an Al (100)/AsS₂ (100) stack was studied in ML-r²SCAN+rVV10 (remark: this method failed a lab check), where its interface separation energy equals 1.17 J/m^2.

Interstitial Br in Tl2YInBr6 in R3 was studied in ML-r²SCAN+rVV10 with HSE06 band edges (remark: further charges may be stable), where its charge-state transition level (0/-) referenced to the VBM equals 0.71 eV.